formula; symmetry; case; theory; remark; result
Cu3CrTe4; P-43m; Cu and Cr on each other's sites, charge: 0; ML-r2SCAN+rVV10; -; site-exchange energy for two neighboring atoms 0.97 eV
amorphous Si₀.₃₉W₀.₃₆Al₀.₁₉P₀.₀₆O₂.₂₉; -; -; ML-r2SCAN meta-GGA; a learned potential made the glass; ε(0) 5.76
TiNbSbO6; P1; (001) surface; ML-r2SCAN meta-GGA; -; surface energy 0.61 J m-2
Cu₂CdSiSe₄(010) with a HfTe₃(001) overlayer; -; -; ML-r2SCAN+rVV10 with HSE06 band edges; this method failed a lab check; electron barrier height 0.96 eV